Estimates for ideal, clean interfaces

Compound  Theory  Remark  Work of separation [J/m^2]
P63/mmc Co(10-11) on Pnma SrCaSi(001)  ML-predicted r2SCAN+rVV10  this method failed a lab check: work of separation  2.23
film of Cr (110) on WSi2 (101)  ML-predicted r2SCAN+rVV10  this method has passed no lab check, and failed one on pairs that react  4.06
orthorhombic MgGeN2 (010)/cubic Cu3TaS4 (110) interface  ML-predicted r2SCAN+rVV10  -  0.85
hexagonal Ti (0001)/cubic AlAs (110) interface  ML-predicted r2SCAN+rVV10  this method failed a lab check: work of separation  2.55
trigonal GeO2 (10-10)/cubic MgAl2O4 (111) interface  ML-predicted r2SCAN+rVV10  -  2.68
I4/mmm ZrH2(101) on Pnma Pt2Ge3(001)  ML-predicted r2SCAN+rVV10  -  2.21
cubic Ir2P (100)/cubic Ge (100) interface  ML-predicted r2SCAN+rVV10  this method failed a lab check: work of separation  4.89
tetragonal Mo5Ge3 (110)/cubic SrCl2 (110) interface  ML-predicted r2SCAN+rVV10  this method failed a lab check: work of separation  0.95